These calculated values have been blurred a little, so none is exact.

With the approximate PBE0 functional, the trap level Et − Ev (2+/1+) for the gallium–tungsten complex (Ga_Hf–W_Hf) in monoclinic hafnium zirconate (Pc, ordered alloy) (remark: a level of Ga_Hf–W_Hf may be missing) works out to about 0.62 eV.
The value we adopt for the approximate r2SCAN with HSE06 band edges Schottky barrier to the conduction band of an YGa contact to SiGe (110) (remark: this method failed its lab check) is about 1.0 eV.
The valence band offset Ev(ZrSe₃) − Ev(LaOBr) for monolayer LaOBr stacked on monolayer ZrSe₃ (remark: this method failed a lab check: barrier for holes), according to approximate r2SCAN+rVV10 with HSE06 band edges, is 2.21 eV.
Approximate HSE06 metastable trap depth Ec − Et (2-/3-) for the barium–strontium complex (Ba_Hf–Sr_Hf) in m-hafnium(IV) oxide: about 3.4 eV.
In approximate HSE06, the energy change on moving the impurity from bulk silicon to the interface associated with Sn in place of Ge or Si at the interface of Ge on Si(110) (1.59×10¹⁴ per cm²) is 0.04 eV.
In approximate r2SCAN, the dopant energy at the interface relative to that in bulk In₀.₅Ga₀.₅P associated with Mg substituting for Al, Ga or In at the In₀.₅Al₀.₅P/In₀.₅Ga₀.₅P(001) interface (1.55 × 10¹⁴ atoms per square centimeter) is 0.06 eV.
The approximate r2SCAN (VASP, relaxed) value of the shift in the Schottky barrier for electrons for B in a void on the film side of the a-Ti₀.₅₀(Si,Ge)0.50/Si₀.₅Ge₀.₅ interface (sample 2, site 1, coordinated to 2 Ti and 1 Ge) is about 0.13 eV.
For a system consisting of Bᵢ migration in trigonal lanthanum sesquioxide (P3̄m1, hexagonal, triply positive) (remark: The lowest form's or the saddle's largest moves, in the smaller cell and then in HSE06, add up to over 0.8 Å, so HSE06's value is less sure), the approximate HSE06 migration barrier within the (0 0 1) plane is about 1.77 eV.
If approximate r2SCAN+rVV10 with HSE06 band edges is used for CdPSe3 on WS2 (remark: this method failed a lab check: barrier for holes), the resulting valence band offset Ev(WS₂) − Ev(CdPSe₃) is 0.7 eV.
This section concerns the fluorine–gallium complex (F_O–Ga_Sn) in rutile tin(IV) oxide (P4₂/mnm), whose binding energy of the complex (neutral defects, > 0 is attractive) in approximate HSE06 is 3.5 eV.
Next is Mn migration by the interstitial mechanism in ZrO2 (P21/c, monoclinic, charge +3, unpaired electrons: 4), where approximate r2SCAN puts the migration barrier ΔEm in all three dimensions (upper limit) at 3.0 eV.
Question: For a CaMg₂Sb₂ (0001) [P3̄m1]/CaMg₂N₂ (0001) [P3̄m1] junction, what is the valence band offset Ev(CaMg₂Sb₂) − Ev(CaMg₂N₂) in approximate r2SCAN+rVV10 with HSE06 band edges? Answer: about 0.89 eV.
Checked the approximate r2SCAN band alignment shift δ(E_Ge − E_Si) for the Ge/Si(001) heterojunction with C on an interfacial Ge or Si site (0.84 × 10¹⁴ atoms per square centimeter) and got -0.01 eV.
According to approximate HSE06, the binding energy of the complex (neutral defects, > 0 is attractive) for the lanthanum–copper complex (La_Hf–Cuᵢ) in monoclinic hafnium(IV) oxide equals about 4.63 eV.
The approximate HSE06 data give the binding energy of the complex (neutral defects, > 0 is attractive) for interstitial H next to interstitial H in zinc-blende SiGe (F-43m, an ordered alloy) as 2.60 eV.
For crystalline NbRu on amorphous HfO2 with 7 O/nm² between them (remark: a learned potential made the glass), we find the approximate r2SCAN unrelaxed W_sep to be about 2.4 J m⁻².
